Calculated results with some random noise added

With approximate HSE06, we obtain for Ti migration by the interstitial mechanism in GaN (space group P63mc) (wurtzite, charge +2, unpaired electrons: 2) (remark: If the spin changes on the way, to 0 unpaired electrons, the barrier in r2SCAN could be as low as 1.26 eV; If the spin changes on the way, to 0 unpaired electrons, the barrier in HSE06 could be as low as 1.52 eV) a migration barrier (within the (0 0 1) plane) of 2.05 eV.
Calculations on diffusing Pd interstitials in the +2 charge state in fluorite CaF2 (unpaired electrons: 2) with approximate r2SCAN (remark: r2SCAN's barrier changed by -0.37 eV from the smaller supercell to the larger, so it may not be converged in the cell's size) yield a migration energy (in all three dimensions) of 2.61 eV.